| Crystal | Symmetry | Functional | Result |
|---|---|---|---|
| As4SiSnZn2 | I-4 | ML-r2SCAN meta-GGA | optical permittivity ε_opt 12.0 |
| MgAl4HgSe8 | P31c | ML-r²SCANh | optical permittivity ε_opt 5.69 |
| Ge3O12Y4 | Cm | ML-r2SCAN meta-GGA | high-frequency dielectric constant ε∞ (r2SCAN) 3.64 |
| cerium zirconium oxide Ce4ZrO10 | R-3m | ML-PBE0 | optical permittivity ε_opt 5.54 |
| LuMnGa2S6 | Pmn21 | ML-r2SCAN meta-GGA | high-frequency dielectric constant ε∞ (r2SCAN) 7.64 |
| neodymium lutetium fluoride NdLuF6 | P321 | ML-HSE06 hybrid DFT | optical permittivity ε_opt 2.46 |
| CdFe2H2Nb2O10 | C2/c | ML-PBEsol+U, on the structure from r²SCAN+U | optical permittivity ε_opt 5.61 |
| cesium tin sulfide Cs2Sn2S3 | C2/c | ML-r²SCAN and r²SCAN+rVV10 | optical permittivity ε_opt 4.91 |
| BO4SrTl | Ccc2 | ML-r2SCAN meta-GGA | optical permittivity ε_opt 3.81 |
| ZnAlAsTe | P1 | ML-HSE06 hybrid DFT | optical permittivity ε_opt 8.1 |
| Cu2Mg2O14Si5 | C2/c | ML-r²SCAN+U and HSE06 | optical permittivity ε_opt 2.63 |
| Zn2Al2S5 | P63mc | ML-r2SCAN meta-GGA | high-frequency dielectric constant ε∞ (r2SCAN) 5.53 |
| palladium tin oxide Pd3SnO8 | Cmmm | ML-r2SCAN meta-GGA | optical permittivity ε_opt 10.4 |
| iron platinum oxide Fe2Pt2O7 | P-1 | ML-HSE06 hybrid DFT | optical permittivity ε_opt 7.02 |
| BeMgGe2P4 | I-4 | ML-r2SCAN meta-GGA | optical permittivity ε_opt 9.3 |
| RbSrVSe4 | P21/m | ML-r2SCAN meta-GGA | high-frequency dielectric constant ε∞ (r2SCAN) 5.35 |
| O8SeTi3 | R-3m | ML-HSE06 hybrid DFT | optical permittivity ε_opt 5.41 |
| Sc3AlBr2O5 | P4/nmm | ML-r2SCAN meta-GGA | optical permittivity ε_opt 3.90 |
| hafnium tin oxide HfSn3O8 | Pmn21 | ML-r²SCANh | optical permittivity ε_opt 4.01 |
| DyAgTe2 | P-421m | ML-HSE06 hybrid DFT | optical permittivity ε_opt 9.2 |
| Ba3HfO10PPb2 | Cm | ML-HSE06 hybrid DFT | optical permittivity ε_opt 4.25 |
| C6H7Br2N | P21/c | ML-HSE06 hybrid DFT | optical permittivity ε_opt 3.04 |
| potassium yttrium selenide KYSe2 | R-3m | ML-r²SCAN and r²SCAN+rVV10 | optical permittivity ε_opt 5.00 |
| IMn2O18Sc2Te2V | P-1 | ML-r2SCAN meta-GGA | high-frequency dielectric constant ε∞ (r2SCAN) 4.83 |